- Dy₅Mo(BaS₃)₆ (P3̄): ML-r2SCAN modulus of rigidity (G) 28.7 GPa
- Mo₅Pt₃ (P6₃/mcm): ML-PBEsol modulus of rigidity (G) 116 GPa